# Values estimated by a neural network for known or invented materials (not calculations)

[ML-r²SCAN] YPd6Pt in P4/mmm: plasma frequency = 3.95 eV
[ML-r²SCAN] SrRh6Ga12 in R-3m, #166: plasma frequency = 2.94 eV
[ML-r²SCAN] Pd7BiSb2 in I4/mmm, #139: plasma frequency = 4.58 eV
[ML-r²SCAN] SrMg3Ge2 in Pnma, #62: plasma frequency = 1.16 eV
[ML-r²SCAN] MnPd2Cu5 in Pbam, #55: plasma frequency = 4.99 eV
[ML-r²SCAN] Ba3Hf5 in I-43m, #217: plasma frequency = 1.93 eV
[ML-r²SCAN] Th3Al2 in P4/mbm, #127: plasma frequency = 3.30 eV
[ML-r²SCAN] Au2Zn2In in I4/mmm, #139: plasma frequency = 7.62 eV
[ML-r²SCAN] Ba3SrLaF10 in Im-3m, #229: plasma frequency = 1.33 eV
[ML-r²SCAN] HfCoIn5 in P4/mmm, #123: plasma frequency = 4.35 eV
[ML-r²SCAN] Mg6Sc12Cu9Pt7 in P-31m, #162: plasma frequency = 2.75 eV
[ML-r²SCAN] Ta3Pt3Al in C2/m, #12: plasma frequency = 3.32 eV
[ML-r²SCAN] Ti4OI3 in P-3m1, #164: plasma frequency = 1.66 eV
[ML-r2SCAN+rVV10] NbY2Sn2 in P4/mbm, #127: plasma frequency = 2.11 eV
[ML-r²SCAN] Mn4FeC2 in C2, #5: plasma frequency = 1.77 eV
[ML-r2SCAN+rVV10] Cr3Co3Bi4Te4 in Pm, #6: plasma frequency = 2.00 eV
[ML-r2SCAN+rVV10] Eu7Er8NbTe16 in R-3m, #166: plasma frequency = 1.24 eV
[ML-r2SCAN+rVV10] GePa4Ca8 in R-3m, #166: plasma frequency = 1.34 eV
[ML-r²SCAN] AgCdIn2 in P4/mmm, #123: plasma frequency = 8.91 eV
[ML-r²SCAN] Ag12O6S in R-3: plasma frequency = 1.36 eV
[ML-r²SCAN] Mg14GaSb in Amm2: plasma frequency = 4.96 eV
[ML-r²SCAN] Hf2Ni6Ga in Fm-3m, #225: plasma frequency = 3.23 eV
[ML-r²SCAN] BiZr4S8 in R-3m: plasma frequency = 2.58 eV
[ML-r²SCAN] Fe3Be in I-4, #82: plasma frequency = 4.22 eV
[ML-r2SCAN, from the Fermi surface] V2P in I4/mcm, #140: mean plasma frequency = 3.87 eV
[ML-r²SCAN] Hf2FeTa in P4/mmm, #123: plasma frequency = 4.55 eV
[ML-r²SCAN] AgMg5S6 in C2/m, #12: plasma frequency = 1.53 eV
[ML-r²SCAN] Ga2TaSe in Cmcm, #63: plasma frequency = 3.64 eV
[ML-r²SCAN] Y3Zn8Ga3 in Immm, #71: plasma frequency = 3.98 eV
[ML-r²SCAN] CoGe3 in I4/mmm, #139: plasma frequency = 4.35 eV
[ML-r²SCAN] Sr3Ir4Si4 in I-43m: plasma frequency = 2.24 eV
[ML-r²SCAN] InZr in P2_1/m, #11: plasma frequency = 3.55 eV